These calculated values have been blurred a little, so none is exact.

Next is Y on the Hf site paired with N on the O site in monoclinic HfO$_{2}$ (P2$_{1}$/c, no. 14) (remark: the host may rearrange around N_O–Y_Hf(+2); the host may rearrange around N_O–Y_Hf(+1)), where approximate HSE06 puts the transition level above valence band (+2/+1) at about 2.10 eV.
The short answer is that the approximate r2SCAN lowest energy found relative to the nearest pair (charge -1, 4.6 Å apart) for a vacant Ge site paired with B on the Si site in zinc-blende Si$_{0.5}$Ge$_{0.5}$ (an ordered alloy) (remark: B_Si–v_Ge(-1) can rearrange into a lower defect) is 0.52 eV.
Evaluating the segregation energy from the bulk for interstitial Se in the amorphous film of an a-Ti$_{0.50}$Si$_{0.50}$/Si contact (site 1, 1 Ti and 7 Si neighbors, wide sample 6) with approximate HSE06+SOC gives -1.82 eV.
Here the segregation energy per defect for a (10-13) grain boundary in Ru, second form, with its roomy atom taken out and its tight atom taken out, in a 2-fold cell is given by approximate r2SCAN (Ansatz, relaxing) as about -0.80 eV.
Approximate HSE06 migration barrier (in all three dimensions) for diffusion of Ca-site Cu via Ca vacancies in fluorite-type CaF$_{2}$ (q=-2, unpaired electrons: 1): about 1.85 eV.
In the approximate HSE06 description of diffusion of interstitial Zr in zinc-blende GaAs (q=+2, unpaired electrons: 2) (remark: The search reached its limit of time before it had tried every likely hop, so a lower path is likelier than usual; If the spin changes on the way, to 0 unpaired electrons, the barrier in r2SCAN could be as low as 1.20 eV; If the spin changes on the way, to 0 unpaired electrons, the barrier in HSE06 could be as low as 1.32 eV), the migration barrier (in all three dimensions) is 2.12 eV.
According to approximate r2SCAN (VASP, relaxed), the shift of the electron barrier for Se in a void of the film (site 1, with 2 Ti and 4 Si as neighbours) at a contact of amorphous Ti0.50Si0.50 on Si, sample 11 equals about -0.1 eV.
Turning to a vacant Sn site paired with Nb on the Sn site in rutile SnO$_{2}$ (remark: Nb_Sn–v_Sn can rearrange into a lower defect), the approximate r2SCAN metastable transition level above valence band (-1/-2) amounts to 0.82 eV.
We report the approximate r2SCAN+rVV10 with HSE06 band edges electron barrier from the lower sheet into the upper for monolayer SiH stacked on monolayer WSTe as 0.4 eV.
Method: approximate r2SCAN; property: top of the highest hop in which the guest moves; structure: diffusion of Ti-site Mo via Ti vacancies in rock-salt TiN (remark: The test that the top is a first-order saddle didn't settle); value: about 4.10 eV.
Approximate r2SCAN+rVV10 with HSE06 band edges electron barrier from the lower sheet into the upper for WSeS on PtSTe: -0.22 eV.
Density functional theory with approximate r2SCAN puts the segregation energy (from the interior of Si0.75Ge0.25) for the Si$_{0.75}$Ge$_{0.25}$/Si(110) heterostructure with an interfacial Ge or Si atom replaced by Sb (1.19×10¹⁴ per cm²) (remark: the alloy is an ordered stand-in) at about -0.05 eV.
The approximate r2SCAN+rVV10 with HSE06 band edges number for the electron barrier from the lower sheet into the upper of monolayer InOCl stacked on monolayer BiOCl is 0.23 eV.
Note on Sn migration by the vacancy mechanism in GaN (P63mc, wurtzite, on Ga's site, paired with a vacancy of Ga, charge -2): migration barrier (within the (0 0 1) plane) with approximate r2SCAN is 2.3 eV.
